Estimates, from a fitted model

- LuNi0.73Co0.27Pb: ML-estimated lattice thermal conductivity ~ 2.1 W m⁻¹ K⁻¹

Caption: GeSeO unit cell. ML-estimated lattice part of the thermal conductivity: 4.95 W/(m K).